Q: What does ML-r²SCAN give for germanium carbide (GeC) (R3m)?
A: The hydrostatic piezoelectric strain coefficient (magnitude) is 0.07 pC/N.

Task: estimate the ML-r²SCAN result for SrMnHf₂S₆ (Pna2₁).
Answer: hydrostatic piezoelectric strain coefficient (magnitude) 4.49 pC/N

Q: What does ML-r²SCAN+rVV10 and r²SCAN give for SrLaSbTe (R3m)?
A: The hydrostatic piezoelectric strain coefficient (magnitude) is 0.27 pC/N.

Task: estimate the ML-r²SCAN result for RbCa(CS₃)F (P6̄2m).
Answer: hydrostatic piezoelectric strain coefficient (magnitude) 0.30 pC/N

Q: What does ML-r²SCAN+rVV10 and PBEsol+U give for Fr₂Ti₂Ga₄Te₆S₅ (P2₁2₁2₁)?
A: The hydrostatic piezoelectric strain coefficient (magnitude) is 0.31 pC/N.

Q: What does ML-r²SCAN give for Ag3In2TlSe6 (I-4)?
A: The hydrostatic piezoelectric strain coefficient (magnitude) is 0.00 pC/N.

Task: estimate the ML-r²SCAN result for praseodymium indate (PrInO₃) (Pna2₁).
Answer: hydrostatic piezoelectric strain coefficient (magnitude) 1.10 pC/N

Q: What does ML-r²SCAN give for Na₃BeFeSi₂O₈ (P2₁2₁2)?
A: The hydrostatic piezoelectric strain coefficient (magnitude) is 0.06 pC/N.

Task: estimate the ML-r²SCAN+rVV10 and r²SCAN result for KYSnS4 (P21).
Answer: hydrostatic piezoelectric strain coefficient (magnitude) 3.13 pC/N

Q: What does ML-r²SCAN+rVV10 and r²SCAN give for Sr2ZnTeS5 (Cmc21)?
A: The hydrostatic piezoelectric strain coefficient (magnitude) is 8.00 pC/N.

Q: What does ML-r²SCAN give for KLiSb₂F₈ (C222₁)?
A: The hydrostatic piezoelectric strain coefficient (magnitude) is 0.13 pC/N.

Task: estimate the ML-r²SCAN result for Ba4Bi6O13 (Amm2).
Answer: hydrostatic piezoelectric strain coefficient (magnitude) 3.33 pC/N

Q: What does ML-r²SCAN give for B44C3 (P1)?
A: The hydrostatic piezoelectric strain coefficient (magnitude) is 0.22 pC/N.

Task: estimate the ML-r²SCAN result for NaSbBrF3 (I-42m).
Answer: hydrostatic piezoelectric strain coefficient (magnitude) 0.00 pC/N

Task: estimate the ML-r²SCAN result for YScSb₂O₈ (I4̄m2).
Answer: hydrostatic piezoelectric strain coefficient (magnitude) 0.08 pC/N

Q: What does ML-r²SCAN+rVV10 and r²SCAN give for ordered ZnTe₀.₇₅Se₀.₂₅ (Pmm2)?
A: The hydrostatic piezoelectric strain coefficient (magnitude) is 0.15 pC/N.

Q: What does ML-r²SCAN give for BrP₂ (Pna2₁)?
A: The hydrostatic piezoelectric strain coefficient (magnitude) is 1.96 pC/N.

Task: estimate the ML-r²SCAN+U and HSE06 result for Na₆HgO₄ (P6₃mc).
Answer: hydrostatic piezoelectric strain coefficient (magnitude) 1.65 pC/N

Task: estimate the ML-r²SCAN result for RbEuIrH₆ (F4̄3m).
Answer: hydrostatic piezoelectric strain coefficient (magnitude) 0.59 pC/N

Task: estimate the ML-r²SCAN result for ZnSiAs2 (I-42d).
Answer: hydrostatic piezoelectric strain coefficient (magnitude) 0.01 pC/N

Task: estimate the ML-r²SCAN+rVV10 and r²SCAN result for Tl₃Cu₃Ta₂Se₈ (C2).
Answer: hydrostatic piezoelectric strain coefficient (magnitude) 1.39 pC/N

Task: estimate the ML-r²SCAN result for HfTiP₂O₇ (C2).
Answer: hydrostatic piezoelectric strain coefficient (magnitude) 1.06 pC/N

Q: What does ML-r²SCAN+rVV10 and r²SCAN give for SrAg₂GeSe₂S₂ (C2)?
A: The hydrostatic piezoelectric strain coefficient (magnitude) is 3.65 pC/N.

Q: What does ML-r²SCAN+rVV10 and r²SCAN give for BaCu₂GeSe₂O₂ (C2)?
A: The hydrostatic piezoelectric strain coefficient (magnitude) is 2.54 pC/N.